The numbers that follow are not calculations or measurements: all are machine-learned estimates of what the specified method would give. Some random noise has been added.

When As occupying one W site immediately neighbouring an extra B atom on the monolayer in monolayer WS2 is treated with estimated HSE06, the pair binding strength (energy by which the neutral pair lies below its separate neutral constituents) is 4.7 eV.
[estimated HSE06] The defect-defect binding energy for the nearest-neighbour pair of the Ta_Ge substitutional defect and interstitial Zr in SiGe, ordered as zinc blende (the real alloy is random) (remark: all defects neutral) is 1.5 eV.
The estimated r2SCAN functional places the solute segregation energy (energy with the dopant at its preferred interface site less that with it in the semiconductor) for an interstitial C atom at the interface of Er on SiGe(001) (remark: an idealized interface) at about -3.3 eV.
Estimated r2SCAN puts the energy of segregation (dopant at the optimal interface site minus dopant in the semiconductor) for N substituting for Ge where NbB (relaxed from COD 1511254) meets Ge(111) (remark: an idealized interface) at -3.4 eV.
With the estimated r2SCAN+rVV10 functional, the relaxed work of separation (impurity left on the energetically preferred surface) for the TiAl(101)/Ta2C(01-12) (anti-CdI2 structure) interface with 6.2 Cl atoms per square nanometre (remark: this method has passed no lab check, and failed one on pairs that react) works out to about 1.0 J/m2.
Within estimated r2SCAN+rVV10, the work of separation for the Pd(111)/tetragonal zirconia-type ZrO2(101) stack with 13.2 atoms of C per square nanometre between the layers (remark: this method failed a lab check: a work of adhesion's change between two substrates) comes to about 0.58 J/m2.
Our estimated r2SCAN+rVV10 estimate of the relaxed work of separation for the Zn(0001)/TaB(111) (CrB structure) interface with a sheet density of 1.4e15 Mn atoms per cm² (remark: this method has passed no lab check, and failed one on pairs that react) is 3.5 J/m2.
